Learned estimates of DFT results for real and hypothetical materials.

tetragonal ordered Hg$_{0.5}$Mg$_{0.5}$S in No. 115, $\mathrm{La_{Hg}}$ center / ML-HSE (remark: further charges may be stable) / E(+1/0) - E$_{VBM}$ 2.08 eV
C8H10O3 in P21, C on O's site / ML-r2SCAN with HSE06 band edges (remark: further charges may be stable) / E(+1/0) - E$_{VBM}$ 0.98 eV
tetragonal ordered CdGe$_{0.5}$Si$_{0.5}$As$_{2}$ in No. 82, $\mathrm{Al_{Si}}$ center / ML-DD-RSH-CAM (remark: further charges may be stable) / E(+1/0) - E$_{VBM}$ 0.01 eV
orthorhombic Ga$_{3}$In$_{3}$Ba$_{6}$S$_{10}$O$_{5}$ in No. 57, $\mathrm{V_{O}}$ center / ML-r2SCAN with HSE06 band edges (remark: further charges may be stable) / E(+1/0) - E$_{VBM}$ 1.39 eV
YVO4 in Cmcm, La on Y's site / ML-DD-RSH-CAM (remark: further charges may be stable) / E(+1/0) - E$_{VBM}$ 1.63 eV
Ni2TiO4 in P4322, interstitial H / ML-HSE (remark: further charges may be stable) / E(+1/0) - E$_{VBM}$ 2.92 eV
hexagonal aluminum gallium oxide AlGaO$_{3}$ in No. 194, $\mathrm{V_{Ga}}$ center / ML-HSE (remark: further charges may be stable) / E(+1/0) - E$_{VBM}$ 1.21 eV
rhombohedral ordered In$_{0.5}$Ga$_{0.5}$N in No. 160, $\mathrm{V_{N}}$ center / ML-r2SCAN with HSE06 band edges (remark: further charges may be stable) / E(+1/0) - E$_{VBM}$ 1.21 eV
B6MoO12 in R-3, B vacancy / ML-r2SCAN with HSE06 band edges (remark: further charges may be stable) / E(+1/0) - E$_{VBM}$ 1.74 eV
monoclinic ordered Cd$_{0.5}$Zn$_{0.5}$Sb in No. 14, $\mathrm{V_{Sb}}$ center / ML-HSE (remark: further charges may be stable) / E(+1/0) - E$_{VBM}$ 0.29 eV
Ga4C2SeS in I-4, Se vacancy / ML-HSE (remark: further charges may be stable) / E(+1/0) - E$_{VBM}$ 1.08 eV
tetragonal ordered In$_{0.5}$Ga$_{0.5}$P in No. 115, $\mathrm{P_{In}}$ center / ML-r2SCAN with HSE06 band edges (remark: further charges may be stable) / E(+1/0) - E$_{VBM}$ 1.10 eV
monoclinic InTlCa$_{2}$Li$_{2}$RbCl$_{11}$ in No. 3, $\mathrm{Tl_{i}}$ center / ML-r2SCAN+rVV10 with HSE06 band edges (remark: further charges may be stable) / E(+1/0) - E$_{VBM}$ 3.20 eV
AgIn5S8 in P-42m, In on S's site / ML-HSE (remark: further charges may be stable) / E(+1/0) - E$_{VBM}$ 1.50 eV
rhombohedral potassium silver arsenide K$_{3}$Ag$_{3}$As$_{2}$ in No. 166, $\mathrm{Sr_{Ag}}$ center / ML-r2SCAN+rVV10 with HSE06 band edges (remark: further charges may be stable) / E(+1/0) - E$_{VBM}$ 1.47 eV
tetragonal strontium erbium indium oxide SrEr$_{2}$In$_{2}$O$_{7}$ in No. 136, $\mathrm{Er_{Sr}}$ center / ML-r2SCAN with HSE06 band edges (remark: further charges may be stable; 4f levels left out) / E(+1/0) - E$_{VBM}$ 4.03 eV
tetragonal ordered CdSn$_{0.5}$Si$_{0.5}$As$_{2}$ in No. 82, $\mathrm{V_{As}}$ center / ML-HSE (remark: further charges may be stable) / E(+1/0) - E$_{VBM}$ 0.62 eV
minrecordite (CaZnC$_{2}$O$_{6}$), $\mathrm{P_{C}}$ center / ML-HSE (remark: further charges may be stable) / E(+1/0) - E$_{VBM}$ 4.11 eV
monoclinic barium calcium aluminum arsenide Ba$_{2}$CaAl$_{2}$As$_{4}$ in No. 12, $\mathrm{Th_{Ca}}$ center / ML-r2SCAN+rVV10 with HSE06 band edges (remark: further charges may be stable) / E(+1/0) - E$_{VBM}$ 0.80 eV
Ruddlesden-Popper Ti$_{2}$Ca$_{3}$O$_{7}$, $\mathrm{Gd_{Ca}}$ center / ML-HSE (remark: further charges may be stable; 4f levels left out) / E(+1/0) - E$_{VBM}$ 4.04 eV
trigonal V$_{2}$LuK$_{2}$RbO$_{8}$ in No. 164, $\mathrm{H_{i}}$ center / ML-HSE (remark: further charges may be stable) / E(+1/0) - E$_{VBM}$ 3.36 eV
tetragonal TiZn$_{2}$O$_{4}$, $\mathrm{Cl_{O}}$ center / ML-r2SCAN with HSE06 band edges (remark: further charges may be stable) / E(+1/0) - E$_{VBM}$ 3.59 eV
monoclinic NbSbO$_{5}$ in No. 15, $\mathrm{V_{Sb}}$ center / ML-HSE (remark: further charges may be stable) / E(+1/0) - E$_{VBM}$ 1.43 eV
orthorhombic GeSi$_{8}$C$_{9}$ in No. 44, $\mathrm{Y_{C}}$ center / ML-r2SCAN with HSE06 band edges (remark: further charges may be stable) / E(+1/0) - E$_{VBM}$ 1.55 eV